orthorhombic In4GeSe7 (Pmn2_1, No. 31) by ML-r2SCAN+rVV10 => hole effective mass mp* 1.97 mₑ